Q: What does an ML model of the study of adsorption in HSE06+D4 (starting from r2SCAN+rVV10's structures) give for IrPaSi(210) (Pnma)?
A: The E_ads of CO (HSE06+D4) is -1.9 eV.

Q: What does ML-r2SCAN give for the (0001) surface of TlSc2PS2 (P-3m1)?
A: The specific surface energy is 0.2 J/m^2.